Estimated by a model fitted to DFT

## film of cubic YSb(100) on cubic LiZn(111)
ML-r2SCAN+rVV10 results
ideal work of separation: 0.82 J/m²

## film of monoclinic Pd5B2(100) on monoclinic LaTaO4(100)
ML-r2SCAN+rVV10 results
remark: this method failed a lab check: work of separation
ideal work of separation: 1.13 J/m²

## film of tetragonal V3B2(110) on cubic RuAl(110)
ML-r2SCAN+rVV10 results
ideal work of separation: 6.36 J/m²

## Fm-3m NaF(100) on F-43m SiC(110)
ML-r2SCAN+rVV10 results
ideal work of separation: 0.88 J/m²